Machine-learning estimates, not calculations

cubic ZnTe, Be substituting for Zn paired with Be at a Zn site | ML-estimated HSE06 | energy released by the reaction Be_Zn(0) + Be_Zn(0) → Be_Zn–Be_Zn(0) 0.03 eV
HfO2 in Pca21, Pd migration by the interstitial mechanism, polar orthorhombic, charge 0 | ML-predicted HSE06 | energy barrier for diffusion (excluding formation) 1.2 eV
HfZrO4 in Pc, substitutional Sb on the Zr site with substitutional Al on the Zr site as its nearest neighbour, an ordered alloy | estimated HSE06 | pair binding energy for a Fermi level at mid-gap 0.37 eV
wurtzite GaN, Zr_Ga-H_i pair | ML-HSE06 | E_B (neutral) 1.94 eV
4H-SiC, 1NN complex of the As_C substitutional defect with the N-on-C substitution | ML-HSE06 | binding energy in the neutral charge state 0.43 eV
diamond, P_C-Li_i complex | ML-predicted HSE06 | binding energy when E_F lies at the conduction band's bottom 2.37 eV
InGaAs2, Mn interstitial, q = +1, ordered zinc-blende | ML-predicted HSE06 | hopping barrier for long-range diffusion 0.4 eV
bixbyite Sc2O3, silicon at a scandium site next to tellurium at an oxygen site | estimated HSE06 | binding energy (positive if they attract) (between neutral defects) 1.44 eV
rutile TiO2, +2 state of Mn_int | surrogate r2SCAN | energy barrier for diffusion (excluding formation) 1.03 eV
hexagonal La2O3, Li interstitial with interstitial N as its nearest neighbour | surrogate HSE06 (remark: shallow levels aren't counted) | 0/-2 transition level relative to the CBM (downward) 0.2 eV
bixbyite Y2O3, As_Y-C_i complex | ML-predicted HSE06 | binding energy (positive if they attract) (As_Y(0) + C_i(0) → As_Y–C_i(0)) 2.25 eV
zinc-blende GaSb, nearest-neighbour configuration of La on the Ga sublattice and the Mn interstitial | ML-HSE06 | charge-conserving binding energy for La_Ga(0) + Mn_i(0) → La_Ga–Mn_i(0) 0.18 eV